Every entry in this file is a machine-learned estimate of what the listed functional would return, not a calculated or measured result. Some random noise has been added.

Next is the first-neighbour pair formed by one H atom in an interstitial position and the Li-on-Si substitution in β-Si3N4, where estimated HSE06 puts the defect binding energy (pair and separate parts all uncharged, positive means bound) at about 4.8 eV.
Density functional theory with estimated r2SCAN puts the work of adhesion (energy per area to part the interface into relaxed surfaces, leaving the impurity where the energy is lower) for Ag(111)/OsO2(101) (rutile structure) with a sheet density of 1.0e15 F atoms per cm² between film and substrate (remark: not checked against measurements) at 1.6 J/m2.
Within estimated r2SCAN, the segregation energy per atom (most stable interface position minus a position inside the semiconductor) for the Ru interstitial at the buried interface of YPt3-covered Ge(001) (remark: an idealized interface) comes to -1.1 eV.
The pairing energy (isolated neutral defects minus neutral pair, positive if bound) that estimated HSE06 assigns to the nearest-neighbour pair of a substitutional Sb atom and the Co_i defect in silicon is 0.4 eV.
